compound & space group & system & method & remark & result \\
\hline
YRhGaAl4 & No. 123 & - & ML-DFT-r2SCAN & - & plasma frequency 4.85 eV \\
La6Y6Mg4PaNO2 & No. 25 & - & ML-DFT-HSE06 & - & estimated band gap 0.00 eV \\
amorphous Ti52B26Hf22 oxide & - & - & ML-r²SCAN+rVV10 & a learned potential made the glass & Young's modulus 110 GPa \\
C10H5BrCl2Rh2 & P21 & - & ML-DFT-HSE06 & - & estimated band gap 2.45 eV \\
amorphous 46.9SnO2-41.3ZrO2-11.7Al2O3 (mol%) & - & - & ML-r²SCAN+rVV10 & a learned potential made the glass & density 5.59 g/cm³ \\
ScRh3–3C-SiC(001) interface & - & - & ML-r²SCAN with HSE06 band edges & this method failed a lab check & electron barrier 0.56 eV \\
BaGaSnH & No. 156 & potassium dopant on a barium site & ML-DD-RSH-CAM & further charges may be stable & transition level above valence band (0/-1) 0.00 eV \\
a-Ge13Sb32Te40S15 & - & - & ML-r²SCAN+D3 & a learned potential made the glass & estimated gap without tail states 1.12 eV \\
Zr4Al7Ga4Co2Cu3 & P-6 & - & ML-DFT-r2SCAN & - & plasma frequency 2.31 eV \\
rhombohedral Bi2Te2Se(0001)/cubic HoN(100) & - & - & ML-r²SCAN+rVV10 with HSE06 band edges & 4f levels left out & valence offset (film less substrate) -0.76 eV \\
a-As38Sb9Te53 & - & - & ML-r²SCAN+rVV10 & a learned potential made the glass & Young's modulus 20.5 GPa \\
a-Si0.77Y0.18B0.05O1.126N0.506 & - & - & ML-DFT-r2SCAN & a learned potential made the glass & static dielectric constant 7.7 \\
Gd8Cu21Bi3O24 & No. 52 & absolute temperature 300 K & ML-DFT-r2SCAN & - & isotopically pure lattice thermal conductivity 1.72 W/(m K) \\
Y7Au3 & P63mc & (0001) surface & ML-BEEF-vdW, on RPBE's structures & - & adsorption energy of OH by BEEF-vdW -2.74 eV \\
Rb2Hf2O5 & Pnna & (101) surface & ML-DFT-r2SCAN & - & surface energy 0.72 J/m² \\
amorphous Y49Te42Sn9 oxide & - & - & ML-r²SCAN+rVV10 & a learned potential made the glass & density 5.42 g/cm³ \\